# Machine-learning estimates for possibly hypothetical materials (not simulated directly)

With ML-r2SCAN+rVV10, we obtain for amorphous Si77Mo23 oxide (remark: a learned potential made the glass) a density of 2.84 g/cm³.
Calculations on amorphous Co62Al32P6 oxide with ML-r2SCAN+rVV10 (remark: a learned potential made the glass) yield a density of 4.42 g/cm³.
With ML-DFT (r2SCAN), we obtain for Ti42Ni36Fe12Ta10 metallic glass (remark: a learned potential made the glass) a density of 7.87 g/cm³.
With ML-r2SCAN+rVV10, we obtain for a-Ge31S25Te24Si20 (remark: a learned potential made the glass) a density of 3.90 g/cm³.
With ML-DFT (r2SCAN), we obtain for Cr78Lu17Zr5 metallic glass (remark: a learned potential made the glass) a density of 7.63 g/cm³.
Calculations on amorphous Al42Hf31La18Zr9 oxide with ML-r2SCAN+rVV10 (remark: a learned potential made the glass) yield a density of 6.19 g/cm³.
Calculations on a-Ge51Te49 with ML-r2SCAN+rVV10 (remark: a learned potential made the glass) yield a density of 5.50 g/cm³.
With ML-r2SCAN+rVV10, we obtain for amorphous Si73Al20Ti7 oxynitride with 46% N (remark: a learned potential made the glass) a density of 2.90 g/cm³.
Calculations on a-Ge52In26Se22 with ML-r2SCAN+rVV10 (remark: a learned potential made the glass) yield a density of 5.60 g/cm³.
Calculations on a-Bi2O3–MgO (50.4 mol% Bi2O3, 49.6 mol% MgO) with ML-r2SCAN+rVV10 (remark: a learned potential made the glass) yield a density of 7.30 g/cm³.
With ML-DFT (r2SCAN), we obtain for W64Mo25Al8Zr3 metallic glass (remark: a learned potential made the glass) a density of 14.99 g/cm³.
Calculations on Cu46Ni41Nb13 metallic glass with ML-DFT (r2SCAN) (remark: a learned potential made the glass) yield a density of 9.00 g/cm³.
Calculations on a-ZnO-Ga2O3-In2O3 (molar ratio 79.5:16.3:4.2) with ML-r2SCAN+rVV10 (remark: a learned potential made the glass) yield a density of 5.53 g/cm³.
With ML-r2SCAN+rVV10, we obtain for amorphous Sb19Ge18Se63 (remark: a learned potential made the glass) a density of 4.64 g/cm³.
With ML-r2SCAN+rVV10, we obtain for amorphous Si55Co32Te13 oxide (remark: a learned potential made the glass) a density of 3.35 g/cm³.
Calculations on amorphous W70Hf27Si3 oxide with ML-r2SCAN+rVV10 (remark: a learned potential made the glass) yield a density of 5.93 g/cm³.
With ML-r2SCAN+rVV10, we obtain for amorphous Y92Ti8 oxide (remark: a learned potential made the glass) a density of 5.03 g/cm³.
Calculations on amorphous Hf84Y13Si3 oxide with ML-r2SCAN+rVV10 (remark: a learned potential made the glass) yield a density of 8.77 g/cm³.
Calculations on amorphous Al43Si43Sr14 oxide with ML-r2SCAN+rVV10 (remark: a learned potential made the glass) yield a density of 2.88 g/cm³.
Calculations on amorphous Ge51Si44Ti5 oxide with ML-r2SCAN+rVV10 (remark: a learned potential made the glass) yield a density of 2.98 g/cm³.
With ML-r2SCAN+rVV10, we obtain for amorphous La63Ge37 oxynitride with 48% N (remark: a learned potential made the glass) a density of 5.91 g/cm³.
With ML-r2SCAN+rVV10, we obtain for a-BaO-HfO2 (molar ratio 82:18) (remark: a learned potential made the glass) a density of 6.01 g/cm³.
With ML-r2SCAN+rVV10, we obtain for a-Te44S32Sb16Ge8 (remark: a learned potential made the glass) a density of 4.78 g/cm³.
Calculations on a-Se52Ge25Te20As3 with ML-r2SCAN+rVV10 (remark: a learned potential made the glass) yield a density of 4.51 g/cm³.
Calculations on a-Al0.48Hf0.37Y0.15O0.67N0.67 with ML-r2SCAN+rVV10 (remark: a learned potential made the glass) yield a density of 6.34 g/cm³.
Calculations on a-Se44Te26Ge18Si12 with ML-r2SCAN+rVV10 (remark: a learned potential made the glass) yield a density of 4.33 g/cm³.
With ML-DFT (r2SCAN), we obtain for W62Ga22Cu16 metallic glass (remark: a learned potential made the glass) a density of 15.26 g/cm³.
With ML-r2SCAN+rVV10, we obtain for amorphous Si15Se37Te48 (remark: a learned potential made the glass) a density of 4.64 g/cm³.
With ML-r2SCAN+rVV10, we obtain for a-HfO2–Sc2O3–Al2O3 (76.5 mol% HfO2, 14.2 mol% Sc2O3, 9.3 mol% Al2O3) (remark: a learned potential made the glass) a density of 7.60 g/cm³.
Calculations on amorphous Mo72Ti17Zr11 oxide with ML-r2SCAN+rVV10 (remark: a learned potential made the glass) yield a density of 4.62 g/cm³.
With ML-r2SCAN+rVV10, we obtain for amorphous S67Zn17Sn10B6 oxide (remark: a learned potential made the glass) a density of 3.37 g/cm³.
Calculations on a-Si0.79B0.12Sr0.09O1.37N0.32 with ML-r2SCAN+rVV10 (remark: a learned potential made the glass) yield a density of 2.57 g/cm³.